Rough figures, taken from calculations and perturbed at random

Q: What does approximate HSE06 hybrid DFT give for a nearest-neighbor P_Si–V_O pair in zirconium silicate (space group I4_1/amd, No. 141)?
A: The pair binding energy ((P_Si–V_O)′ from P_Si′ + V_O^×, positive means attraction) is 1.14 eV.

Task: estimate the approximate HSE06 hybrid DFT result for Al on Ge's site next to C on Ge's site in diamond-cubic Ge (space group Fd-3m).
Answer: pair binding energy (neutral defects, positive means attraction) 0.64 eV

Task: estimate the approximate HSE06 hybrid DFT result for a nearest-neighbor Ca_Ga–V_Ga pair in β-gallium oxide (remark: Ca_Ga–v_Ga(0) can rearrange into a lower defect; Ca_Ga–v_Ga can rearrange into a lower defect; v_Ga can rearrange into a lower defect).
Answer: pair binding energy (neutral defects, positive means attraction) 2.39 eV

Q: What does approximate HSE06 hybrid DFT give for a nearest-neighbor Be_Ga–V_As pair in zinc-blende gallium arsenide (remark: v_As can rearrange into a lower defect)?
A: The pair binding energy (neutral defects, positive means attraction) is 1.5 eV.